Machine-learning estimates, not calculations

| Compound | Symmetry | Case | Theory | Remark | Result |
|---|---|---|---|---|---|
| monoclinic HfO2 | P21/c | F on O's site next to Na on Hf's site | ML-HSE06 | shallow levels aren't counted | (+2/+1) charge transition level above the VBM 0.29 eV |
| molybdenite (molybdenum(IV) sulfide) | P6_3/mmc | defect pair of a F substitutional on S and interstitial Na (F_S–Na_i) | surrogate HSE06 | shallow levels aren't counted | (+2/+1) charge transition level above the VBM 0.12 eV |
| h-boron nitride | - | defect pair of an O substitutional on N and a P substitutional on B (ON–PB) | surrogate HSE06 | shallow levels aren't counted | (+2/+1) charge transition level above the VBM 0.86 eV |
| monoclinic gallia | - | defect pair of an Ag substitutional on Ga and a Cl substitutional on O (AgGa–ClO) | estimated HSE06 | shallow levels aren't counted | (+1/0) charge transition level above the VBM 1.11 eV |
| cassiterite (stannic oxide) | - | defect pair of a Si substitutional on O and a Ta substitutional on Sn (SiO–TaSn) | ML-estimated HSE06 | shallow levels aren't counted | (+7/+5) charge transition level above the VBM 0.88 eV |
| monoclinic zirconium oxide | - | defect pair of a Sr substitutional on Zr and interstitial Co (Sr_Zr–Co_i) | ML-HSE06 | shallow levels aren't counted | (+1/0) charge transition level above the VBM 1.7 eV |
| 4H-silicon carbide | P6_3mc | defect pair of a Bi substitutional on C and interstitial Co (Bi_C–Co_i) | ML-estimated HSE06 | shallow levels aren't counted | (+1/0) charge transition level above the VBM 2.04 eV |
| cubic yttrium(III) oxide | - | defect pair of an Al substitutional on Y and a Ni substitutional on Y (AlY–NiY) | ML-estimated HSE06 | shallow levels aren't counted | (-2/-3) charge transition level above the VBM 5.07 eV |
| cubic indium sesquioxide | - | defect pair of an As substitutional on O and interstitial C (As_O–C_i) | ML-estimated HSE06 | shallow levels aren't counted | (+3/+1) charge transition level above the VBM 2.08 eV |
| cubic C (carbon) | Fd-3m | defect pair of a substitutional Te impurity and interstitial O (Te_C–O_i) | ML-HSE06 | shallow levels aren't counted | (0/-1) charge transition level above the VBM 4.47 eV |
| wurtzite beryllia | P6_3mc | defect pair of a Si substitutional on Be and interstitial H (Si_Be–H_i) | ML-estimated HSE06 | shallow levels aren't counted | (+3/+1) charge transition level above the VBM 3.24 eV |
| monoclinic ordered Hf0.5Zr0.5O2 | Pc | defect pair of a Na substitutional on Hf and interstitial Co (Na_Hf–Co_i), atomically ordered alloy | ML-HSE06 | shallow levels aren't counted | (+2/+1) charge transition level above the VBM 0.9 eV |
| alpha-gallium(III) nitride | - | defect pair of an Ag substitutional on Ga and an Y substitutional on Ga (AgGa–YGa) | surrogate HSE06 | shallow levels aren't counted | (0/-1) charge transition level above the VBM 0.92 eV |
| β-Si3N4 | P63/m | As on N's site next to Li on Si's site | ML-predicted HSE06 | shallow levels aren't counted | (-2/-3) charge transition level above the VBM 3.9 eV |
| zinc-blende gallium(III) arsenide | - | defect pair of a Zr substitutional on Ga and interstitial Ga (Zr_Ga–Ga_i) | ML-HSE06 | shallow levels aren't counted | (+4/+2) charge transition level above the VBM 0.05 eV |
| θ-Al2O3 | C2/m | Ag on Al's site next to P on Al's site | ML-HSE06 | shallow levels aren't counted | (-2/-4) charge transition level above the VBM 6.54 eV |